the Ag-Au-Zn compound Ag3Au2Zn9 (C2/m) was studied in ML-DFT (r2SCAN), where its K0 equals 107 GPa.

the cesium scandium telluride CsSc8Te10 (P-3) was studied in ML-r2SCAN+rVV10, where its K0 equals 43.9 GPa.

Within ML-DFT (r2SCAN), the sodium cobalt nitride Na3CoN2 (Ia-3) is found to have a K0 of 56 GPa.

RbSn2Sb (I-42d) was studied in ML-DFT (r2SCAN), where its K0 equals 22.3 GPa.

Within ML-DFT-PBEsol, the yttrium palladium oxide Y2Pd2O7 (C2/m) is found to have a K0 of 139 GPa.

the Au-Ga-Al compound Au2Ga2Al (P63/mmc) was studied in ML-DFT (r2SCAN), where its K0 equals 104 GPa.

the Lu-Al-Hg-Au compound LuAl7HgAu6 (R-3c) was studied in ML-DFT (r2SCAN), where its K0 equals 113 GPa.

the Sr-Ca-Zr-Rh compound Sr3Ca21Zr8Rh32 (P-3m1) was studied in ML-DFT (r2SCAN), where its K0 equals 90 GPa.

LiCrB2O4(OH)2 (C2/c) was studied in ML-r2SCAN+U, where its K0 equals 136 GPa.

KAgWOF6 (Cm) was studied in ML-r2SCAN+U+rVV10, where its K0 equals 29.7 GPa.

the strontium iridium silicide SrIr4Si2 (P42/mnm) was studied in ML-DFT (r2SCAN), where its K0 equals 212 GPa.

LaMgP2 (I41/amd) was studied in ML-r2SCAN+rVV10, where its K0 equals 70 GPa.

the Pr-Ru-Hg compound Pr4RuHg (F-43m) was studied in ML-DFT-PBEsol, where its K0 equals 61 GPa.

AlTeF (Pnnm) was studied in ML-r2SCAN+rVV10, where its K0 equals 31.3 GPa.

Within ML-DFT (r2SCAN), the Ca-Pd-In compound Ca3Pd8In (R3m) is found to have a K0 of 109 GPa.

the zirconium chromium boride Zr2CrB2 (C222) was studied in ML-DFT (r2SCAN), where its K0 equals 159 GPa.

the zinc molybdenum tungsten oxide ZnMoWO6 (P-1) was studied in ML-r2SCAN+U+rVV10, where its K0 equals 175 GPa.

the yttrium indium tin telluride Y2In5Sn6Te4 (Cmcm) was studied in ML-DFT (r2SCAN), where its K0 equals 44.9 GPa.

Within ML-DFT (r2SCAN), the manganese chromium iron sulfide Mn4Cr3Fe3S16 (P63mc) is found to have a K0 of 69 GPa.

the potassium rubidium aluminum telluride K4Rb9AlTe14 (P-1) was studied in ML-DFT (r2SCAN), where its K0 equals 12.8 GPa.

CoPd2Te2 (C2) was studied in ML-DFT (r2SCAN), where its K0 equals 93 GPa.

the lanthanum magnesium oxide La2MgO4 (Cmce) was studied in ML-r2SCAN+U, where its K0 equals 138 GPa.

the zirconium gallium phosphide Zr4GaP (P4/mcc) was studied in ML-DFT (r2SCAN), where its K0 equals 127 GPa.

Pb3MgSe2S2 (I4/mmm) was studied in ML-DFT (r2SCAN), where its K0 equals 56 GPa.

YFe3CoBi4Te12 (P3) was studied in ML-DFT (r2SCAN), where its K0 equals 32.1 GPa.

AgH4C2PO6 (P21) was studied in ML-DFT (r2SCAN), where its K0 equals 27.0 GPa.

Within ML-DFT (r2SCAN), copper(I) tetracyanoborate (CuBC4N4) (F-43m) is found to have a K0 of 51.0 GPa.

Sc4SbTe3 (P63/mmc) was studied in ML-r2SCAN+rVV10, where its K0 equals 70 GPa.

Within ML-DFT (r2SCAN), the Ta-Co-Pd compound TaCoPd2 (R-3m) is found to have a K0 of 207 GPa.

Within ML-DFT (r2SCAN), the Bi-V-Co compound Bi3VCo2 (Pmmm) is found to have a K0 of 33.2 GPa.

Within ML-DFT (r2SCAN), the tantalum niobium arsenide Ta2NbAs6 (C222) is found to have a K0 of 147 GPa.

the Y-Pt compound YPt3 (P63/mmc) was studied in ML-DFT (r2SCAN), where its K0 equals 187 GPa.